Machine-learning estimates, not calculations

formula & space group & case & method & migration barrier [eV] \\
\hline
4H-silicon carbide & P6$_{3}$mc, #186 & migration of the Li$_\text{C}$–V$_\text{C}$ pair, q = +1 & estimated DFT-r2SCAN & 4.42 \\
monoclinic zirconia & P2$_{1}$/c, #14 & migration of the Ni$_\text{Zr}$–V$_\text{Zr}$ pair, q = +2 & estimated DFT-r2SCAN & 2.84 \\
C & Fd-3m & vanadium migration by the interstitial mechanism, diamond-cubic, charge -1 & ML-predicted DFT-HSE06 & 3.08 \\
bcc niobium & Im$\bar{3}$m, #229 & B interstitial migration & ML-estimated DFT-r2SCAN & 0.96 \\